Formula & Symmetry & System & Functional & Remark & Result \\
\hline
WNa$_5$O$_4$N & P2/c, #13 & (111) face & ML-r2SCAN & - & ionisation energy 3.45 eV \\
RuFeCdGe & F-43m, #216 & - & ML-r2SCAN & without LO-TO splitting & ω$_{max}$(Γ) 233 cm-1 \\
Ge$_7$In$_4$S$_4$ & C2/m, #12 & sulfur diffusing interstitially, path: the easiest & ML-r2SCAN on a learned potential's paths & - & diffusion barrier 0.74 eV \\
Ag$_8$Cu$_4$La & I4/mmm, #139 & (103) face & ML-r2SCAN & - & surface energy γ 1.11 J/m² \\
Ga$_2$B & I4/mcm, #140 & migration of the gallium vacancy, path: the easiest & ML-r2SCAN on a learned potential's paths & - & diffusion barrier 0.39 eV \\
film of Mg (0001) on YSi (010) (CrB type) & - & - & ML-r2SCAN+rVV10 & this method failed a lab check & work of separation 1.32 J/m² \\
amorphous GeTeSe (atomic ratio Ge:Te:Se = 30:40:30) & - & - & ML-HSE06 & a learned potential made the glass & predicted band gap excluding tail states 1.52 eV \\
zirconium & P6/mmm, #191 & Ir in dilute solid solution & ML-r2SCAN & - & solution energy E$_{sol}$ (elemental solute reference) -0.76 eV \\
amorphous TeLaSrAlO$_x$ (Te:La:Sr:Al = 67:12:13:8) & - & - & ML-r2SCAN & a learned potential made the glass & predicted electronic band gap taking tail states into account 2.67 eV \\
bilayer HfRuS4 & - & - & ML-r2SCAN+rVV10 & this method failed a lab check & work of separation 0.326 J/m² \\
double-layer PtPS$_3$ & - & - & ML-r2SCAN+rVV10 & this method failed a lab check & work of separation 0.280 J/m² \\
I4/mcm Mo2B(001) on P-4m2 HgCdTe2(001) [zincblende (100)] & - & - & ML-r2SCAN+rVV10 & this method failed a lab check & work of separation 2.24 J/m² \\
Hg$_3$Cu$_5$Mg$_2$Ge$_5$S$_{20}$ & R3m, #160 & - & ML-HSE06 & - & predicted energy band gap 0.00 eV \\
P4/nmm LaOF(001) on P4/nmm CaHI(001) & - & - & ML-r2SCAN+rVV10 with HSE06 band edges & - & E$_v$(LaOF) - E$_v$(CaHI) -0.37 eV \\
lead metatantalate & P-31m, #162 & - & ML-r2SCAN+U & - & average linear thermal expansion coefficient at 300 K 6.8 ppm/K \\
RuSb on β-Ga2O3(001) & - & - & ML-r2SCAN & - & γ$_{int}$ 1.46 J/m² \\
interface of Cd$_{0.1875}$Mg$_{0.8125}$S with In$_{0.25}$Ga$_{0.75}$P grown on In$_{0.625}$Al$_{0.375}$As(001) & - & - & ML-HSE06+SOC & this method failed a lab check & E$_c$(In$_{0.25}$Ga$_{0.75}$P) - E$_c$(Cd$_{0.1875}$Mg$_{0.8125}$S) -0.38 eV \\
Cu$_7$Ni$_2$Nd$_3$ & Cmmm, #65 & (151) face & ML-r2SCAN & - & surface energy γ 1.30 J/m² \\
Zn$_2$Li$_{14}$O$_9$ & P-3, #147 & lithium diffusing interstitially, ion charge: 1, path: the easiest & ML-r2SCAN+U on a learned potential's paths & - & diffusion barrier 0.69 eV \\
LiThGa4 & P63mc & - & ML-r2SCAN & - & formation enthalpy -0.49 eV/atom \\
ordered GeSe$_{0.5}$S$_{1.5}$ & Cm, #8 & - & ML-r2SCAN and r2SCAN+rVV10 & - & static dielectric constant ε$_0$ 6.07 \\
Th3Os2Au2 & I4/mmm & - & ML-r2SCAN & - & predicted energy band gap 0.00 eV \\
rhombohedral InSe (0001) deposited on hexagonal GaN (10-10), fit 2 & - & - & ML-r2SCAN+rVV10 with HSE06 band edges & - & E$_v$(InSe) - E$_v$(GaN) 0.58 eV \\
AlZnMg$_2$ & Cm, #8 & - & ML-r2SCAN & - & G 27.5 GPa \\
MnCl$_2$·H$_2$O & Pnma, #62 & neutral manganese monovacancy ($\mathrm{V_{Mn}}$), Mn-rich & ML-r2SCAN+U+rVV10 & - & formation energy 5.31 eV \\
amorphous Ta46Ti36Si18 oxide & - & - & ML-r2SCAN+rVV10 & a learned potential made the glass & Young's modulus (Y) 90 GPa \\
Na2CoSe2 & Ibam & nickel at the cobalt position & ML-r2SCAN with HSE06 band edges & further charges may be stable & charge-state transition level (-/0) referenced to the VBM 1.71 eV \\
BaGe4Te5 & Immm & - & ML-r2SCAN+rVV10 & - & electron band mass 0.191 m₀ \\
R-3m Sb2Te3(0001) on F-43m InP(110) & - & - & ML-r2SCAN+rVV10 & this method failed a lab check & work of separation 0.31 J/m² \\
Bi$_4$Ni$_3$Ba$_6$P$_9$ & I4/m, #87 & - & ML-r2SCAN & without LO-TO splitting & ω$_{max}$(Γ) 395 cm-1 \\
amorphous Hf93Ni7 oxide & - & - & ML-r2SCAN+rVV10 & a learned potential made the glass & dens. 9.42 g/cm³ \\
crystalline Ru$_3$Al/a-Al$_2$O$_3$ interface & - & - & ML-r2SCAN & a learned potential made the glass & unrelaxed interfacial separation energy per unit area 1.62 J/m² \\